Surrogate-model predictions for real and hypothetical materials (not first-principles results).

| formula | theory | remark | density [g/cm³] |
|---|---|---|---|
| non-crystalline P–Te–Se (37 at.% P, 3 at.% Te and 60 at.% Se) | ML-r²SCAN+rVV10 | a learned potential made the glass | 3.77 |
| non-crystalline TiScO<sub>x</sub> (Ti:Sc = 79:21) | ML-r²SCAN+rVV10 | a learned potential made the glass | 3.93 |